Estimates, from a fitted model

Columns: ML-estimated enthalpy of formation ΔH_f [eV/atom]; ML-estimated melting temperature T_m [K]; ML-estimated shear modulus [GPa]
AsEu2I: -1.7 1570 20.1
DyS0.2Se0.8Br: -2.1 1448 16.4
EuHO2: -2.6 1465 43.6
VHg22: 0.04 381 8.3
O8SnW2 [Pbca]: -2.1 1417 32.4
CoH3O3: -1.1 760 42.5
K3O2Rb: -1.3 945 12.6
InV [Pnma]: -0.04 1464 60